Surrogate-model predictions

At the estimated HSE06 level, the Be_i-Hf_i complex in polar orthorhombic HfO2 (remark: shallow levels aren't counted) shows a thermodynamic +4/+2 level above the valence band of 3.8 eV.